Surrogate-model predictions

compound & symmetry & case & functional & migration barrier [eV] \\
\hline
polar orthorhombic HfO$_{2}$ & Pca2$_{1}$, #29 & vacancy-mediated Be diffusion on the Hf sublattice, 6- charge state & surrogate r2SCAN & 1.89 \\